Estimates, from a fitted model

Table. ML-estimated formation enthalpy [eV/atom].
FeIn2O4: -1.79
K$_2$P$_3$: -0.52
Mn$_2$In$_5$: -0.04
Ce$_5$CoGe$_2$: -0.62
V2P: -0.80
Tm$_9$B$_5$O$_5$: -1.97
Sb$_{1.3}$As$_{0.7}$: -0.04
Ba$_2$SnH$_2$O$_5$: -2.25
Si$_2$GeCd$_6$CO$_{13}$: -1.92
Fe$_3$C$_2$: 0.06
VCr2: -0.01
auric selenide: 0.00
LiPb$_2$O$_2$ (Pnma, #62): -1.29
Ba$_2$TeB$_2$O$_7$ (P-42$_1$m, #113): -2.65
LaN$_{0.9212}$Pd$_{0.0188}$: -1.57
FeSb: -0.08
Sr$_2$Mn$_2$Sn$_3$: -0.44
Te$_{0.75}$S$_{0.25}$: -0.01
CsS$_2$ (I4/mmm, #139): -0.86
Ag$_7$TaSe$_6$: -0.32
CsYS2: -2.17
neodymium dioxide: -3.24
Nd$_2$ScTaO$_7$: -3.68
FS: -1.02
barium ozonide: -0.81
Sc$_5$I$_{24}$ (I-43m, #217): -0.94
calcium dioxide: -2.26
Nb$_2$V$_2$SiTeO$_{14}$: -2.42
ScV$_8$: -0.01
Mo$_{18}$O$_{49}$: -1.94
CeZr$_2$O$_6$: -3.73
CsAgS: -0.83